compound; symmetry; case; functional; result
rhombohedral ordered Cs0.5Rb0.5InH4; R-3m; -; ML-DFT-r2SCAN; electron effective mass along the c axis 0.68 m₀
rhombohedral TaGaSi2Ni10; R-3m; -; ML-DFT-r2SCAN; cell volume per atom 11.1 Å3/atom
film of Cu3Au-type VIr3 (100) on tetragonal CuBSe2 (110); -; -; ML-r²SCAN+rVV10; shortest interfacial contact distance 2.11 angstrom
trigonal silver niobium sulfide (AgNb2S4); P3m1; -; ML-r²SCAN+rVV10; absorption cross section per unit volume of a small sphere in water from 700 to 1350 nm 2.35 μm²/μm³
triclinic Ag3AlMo2O6(AsO4)2; P-1; -; ML-r²SCAN shifted to the HSE06 gap; long-wavelength Δn 0.129
HfBTeAsO8; P3m1; -; ML-r²SCAN+U shifted to the HSE06 gap; Δn(589 nm) 0.080
tetragonal Ta3Mo2Fe intermetallic; P4/mmm; -; ML-DFT-r2SCAN; ρ × λ (worst axis) 21.5 ×10⁻¹⁶ Ω m²
orthorhombic bismuth indium sulfide (BiInS3); Pna21; at 300 K; ML-DFT-r2SCAN; frequency at which the normalised accumulated lattice thermal conductivity reaches 50% 26.7 cm-1
LaAlS3; Imma; at 300 K; ML-DFT-r2SCAN; heat-capacity-weighted anharmonic phonon linewidth as a percentage of frequency 3.07
CsNaHfO3; Cmcm; -; ML-r²SCANh, of the electrons alone, at long wavelengths; n 1.76
monoclinic MnP2S6; C2; -; ML-r²SCAN+rVV10 and HSE06; largest shear component of the piezoelectric strain tensor 5.5 pC/N
cubic sodium bismuthide; -; -; ML-DFT-r2SCAN; longitudinal sound velocity vL 2.80 km/s
hexagonal scandium tantalum niobium silicide (Sc3Ta14Nb3Si11); P63/mmc; -; ML-DFT-r2SCAN; absorption cross section per unit volume of a small sphere in water from 400 to 700 nm 12.1 μm²/μm³
La2PtZn6; Fm-3m; -; ML-DFT-r2SCAN; absorption cross section per unit volume of a small sphere in water from 700 to 1350 nm 4.70 μm²/μm³
trigonal potassium zinc indium chloride (KZnInCl6); P312; -; ML-r²SCAN+rVV10; E_CB2 − E_CB1 1.51 eV
orthorhombic gold antimonide (Au2Sb); Pnma; -; ML-r²SCAN+rVV10; predicted band-gap energy (incl. SOC) 0.00 eV